Rough figures, taken from calculations and perturbed at random

Formula, Symmetry, System, Method, Remark, Result
GaN, -, F interstitial defect neighboring a Fe-on-Ga substitution, approximate HSE06, Fe_Ga–F_i can rearrange into a lower defect, (1−/0) level relative to the valence band maximum 1.21 eV
m-HfO2, -, Ta-on-Hf substitution neighboring a S-on-O substitution, approximate HSE06, the host may rearrange around S_O–Ta_Hf(+7); S_O–Ta_Hf(+7) may not be converged; S_O–Ta_Hf(+5) may not be converged; the host may rearrange around S_O–Ta_Hf(+5); a level of S_O–Ta_Hf may be missing, (5+/7+) level relative to the valence band maximum 1.17 eV
HfZrO4, Pc, "H interstitial defect neighboring a missing O atom, an ordered alloy", approximate HSE06, the atom fills the vacancy, (1−/1+) level relative to the valence band maximum 4.75 eV
AlN, -, missing N atom neighboring a Be-on-Al substitution, approximate HSE06, at or just beyond a band edge in HSE06, (2−/1−) level relative to the valence band maximum 6.02 eV